Approximate values from a learned model for possibly hypothetical materials

When amorphous Mg2Ga2O5 on 4H-SiC is calculated with ML-r2SCAN with hybrid band edges (remark: a learned potential made the glass; this method failed a lab check), the conduction band offset ΔE_c (positive if lower in 4H-SiC) is -0.59 eV.
We ran ML-r2SCAN with hybrid band edges on the amorphous Nb0.6Zr0.4O2.3/GaN insulator-semiconductor interface (remark: a learned potential made the glass; this method failed a lab check) and found that its conduction band offset ΔE_c (positive if lower in GaN) is 0.90 eV.
We ran ML-r2SCAN with hybrid band edges on the amorphous Ti2Pr2O7/Si insulator-semiconductor interface (remark: a learned potential made the glass; this method failed a lab check; 4f levels left out) and found that its conduction band offset ΔE_c (positive if lower in Si) is 1.13 eV.
We ran ML-r2SCAN with hybrid band edges on amorphous Hf0.8Dy0.2O1.9 on GaN (remark: a learned potential made the glass; this method failed a lab check; 4f levels left out) and found that its conduction band offset ΔE_c (positive if lower in GaN) is 1.82 eV.
When amorphous Zr0.9Y0.1O1.67N0.19 on GaN is calculated with ML-r2SCAN with hybrid band edges (remark: a learned potential made the glass; this method failed a lab check), the conduction band offset ΔE_c (positive if lower in GaN) is 1.09 eV.
We ran ML-r2SCAN with hybrid band edges on the amorphous AlO0.33N0.78/Si insulator-semiconductor interface (remark: a learned potential made the glass; this method failed a lab check) and found that its conduction band offset ΔE_c (positive if lower in Si) is 0.99 eV.
We ran ML-r2SCAN with hybrid band edges on amorphous Si0.8Lu0.2O1.9 on 4H-SiC (remark: a learned potential made the glass; this method failed a lab check) and found that its conduction band offset ΔE_c (positive if lower in 4H-SiC) is 2.32 eV.
We ran ML-r2SCAN with hybrid band edges on amorphous Ta0.6Ca0.4O1.9 on GaN (remark: a learned potential made the glass; this method failed a lab check) and found that its conduction band offset ΔE_c (positive if lower in GaN) is 1.79 eV.
We ran ML-r2SCAN with hybrid band edges on the amorphous Si0.8Be0.2O1.8/monolayer WSe2 insulator-semiconductor interface (remark: a learned potential made the glass; this method failed a lab check) and found that its conduction band offset ΔE_c (positive if lower in WSe2) is 2.32 eV.
When the amorphous Ga0.5Si0.5O0.39N0.91/4H-SiC insulator-semiconductor interface is calculated with ML-r2SCAN with hybrid band edges (remark: a learned potential made the glass; this method failed a lab check), the conduction band offset ΔE_c (positive if lower in 4H-SiC) is 0.27 eV.
When the amorphous Hf0.6Si0.4O2/GaN insulator-semiconductor interface is calculated with ML-r2SCAN with hybrid band edges (remark: a learned potential made the glass; this method failed a lab check), the conduction band offset ΔE_c (positive if lower in GaN) is 2.73 eV.
When the amorphous Y0.6La0.4O1.5/InAs insulator-semiconductor interface is calculated with ML-r2SCAN with hybrid band edges (remark: a learned potential made the glass; this method failed a lab check), the conduction band offset ΔE_c (positive if lower in InAs) is 3.23 eV.
When the amorphous Zr0.9Mg0.1O1.9/InP insulator-semiconductor interface is calculated with ML-r2SCAN with hybrid band edges (remark: a learned potential made the glass; this method failed a lab check), the conduction band offset ΔE_c (positive if lower in InP) is 2.17 eV.
We ran ML-r2SCAN with hybrid band edges on the amorphous Zn0.7Ga0.3O0.84N0.21/4H-SiC insulator-semiconductor interface (remark: a learned potential made the glass; this method failed a lab check) and found that its conduction band offset ΔE_c (positive if lower in 4H-SiC) is -1.60 eV.
We ran ML-r2SCAN with hybrid band edges on the amorphous Ti0.7In0.3O1.85/4H-SiC insulator-semiconductor interface (remark: a learned potential made the glass; this method failed a lab check) and found that its conduction band offset ΔE_c (positive if lower in 4H-SiC) is -0.45 eV.
When amorphous Ga0.8Nd0.2O1.5 on GaSb is calculated with ML-r2SCAN with hybrid band edges (remark: a learned potential made the glass; this method failed a lab check; 4f levels left out), the conduction band offset ΔE_c (positive if lower in GaSb) is 0.62 eV.
We ran ML-r2SCAN with hybrid band edges on the amorphous Zn0.5La0.5O1.29N0.14/4H-SiC insulator-semiconductor interface (remark: a learned potential made the glass; this method failed a lab check) and found that its conduction band offset ΔE_c (positive if lower in 4H-SiC) is -0.44 eV.
We ran ML-r2SCAN with hybrid band edges on amorphous Hf0.7Ta0.3O1.31N0.56 on monolayer WS2 (remark: a learned potential made the glass; this method failed a lab check) and found that its conduction band offset ΔE_c (positive if lower in WS2) is 0.98 eV.
When the amorphous Ta0.8Hf0.2O2.06N0.23/SiGe3 insulator-semiconductor interface is calculated with ML-r2SCAN with hybrid band edges (remark: a learned potential made the glass; this method failed a lab check), the conduction band offset ΔE_c (positive if lower in SiGe3) is 1.19 eV.
We ran ML-r2SCAN with hybrid band edges on amorphous P0.5Sc0.5O1.22N0.52 on InGaAs2 (remark: a learned potential made the glass; this method failed a lab check) and found that its conduction band offset ΔE_c (positive if lower in InGaAs2) is 3.40 eV.
When the amorphous Si0.9Mg0.1O1.9/monolayer MoTe2 insulator-semiconductor interface is calculated with ML-r2SCAN with hybrid band edges (remark: a learned potential made the glass; this method failed a lab check), the conduction band offset ΔE_c (positive if lower in MoTe2) is 2.25 eV.
We ran ML-r2SCAN with hybrid band edges on the amorphous Ga0.9Mg0.1O1.45/InAlAs2 insulator-semiconductor interface (remark: a learned potential made the glass; this method failed a lab check) and found that its conduction band offset ΔE_c (positive if lower in InAlAs2) is -0.23 eV.
When amorphous Al0.7Mg0.3O1.35 on GaN is calculated with ML-r2SCAN with hybrid band edges (remark: a learned potential made the glass; this method failed a lab check), the conduction band offset ΔE_c (positive if lower in GaN) is 2.18 eV.
When the amorphous Ti0.7Hf0.3O2/InAlAs2 insulator-semiconductor interface is calculated with ML-r2SCAN with hybrid band edges (remark: a learned potential made the glass; this method failed a lab check), the conduction band offset ΔE_c (positive if lower in InAlAs2) is 0.62 eV.
We ran ML-r2SCAN with hybrid band edges on the amorphous Al0.5Sc0.5O0.91N0.39/GaN insulator-semiconductor interface (remark: a learned potential made the glass; this method failed a lab check) and found that its conduction band offset ΔE_c (positive if lower in GaN) is 1.56 eV.
We ran ML-r2SCAN with hybrid band edges on the amorphous Y0.9Ge0.1O1.55/InGaAs2 insulator-semiconductor interface (remark: a learned potential made the glass; this method failed a lab check) and found that its conduction band offset ΔE_c (positive if lower in InGaAs2) is 2.56 eV.
We ran ML-r2SCAN with hybrid band edges on the amorphous Sn0.9Tm0.1O1.95/GaN insulator-semiconductor interface (remark: a learned potential made the glass; this method failed a lab check; 4f levels left out) and found that its conduction band offset ΔE_c (positive if lower in GaN) is -1.06 eV.
When the amorphous La0.8Ti0.2O1.6/Ge insulator-semiconductor interface is calculated with ML-r2SCAN with hybrid band edges (remark: a learned potential made the glass; this method failed a lab check), the conduction band offset ΔE_c (positive if lower in Ge) is 2.80 eV.
We ran ML-r2SCAN with hybrid band edges on amorphous LaPO4 on SiGe (remark: a learned potential made the glass; this method failed a lab check) and found that its conduction band offset ΔE_c (positive if lower in SiGe) is 3.45 eV.
We ran ML-r2SCAN with hybrid band edges on the amorphous Ta0.6Al0.4O2.1/monolayer MoS2 insulator-semiconductor interface (remark: a learned potential made the glass; this method failed a lab check) and found that its conduction band offset ΔE_c (positive if lower in MoS2) is 1.51 eV.
When the amorphous Ti0.8La0.2O1.9/Ge7Sn insulator-semiconductor interface is calculated with ML-r2SCAN with hybrid band edges (remark: a learned potential made the glass; this method failed a lab check), the conduction band offset ΔE_c (positive if lower in Ge7Sn) is 1.82 eV.
We ran ML-r2SCAN with hybrid band edges on amorphous Al0.6Hf0.4O1.46N0.16 on 4H-SiC (remark: a learned potential made the glass; this method failed a lab check) and found that its conduction band offset ΔE_c (positive if lower in 4H-SiC) is 0.91 eV.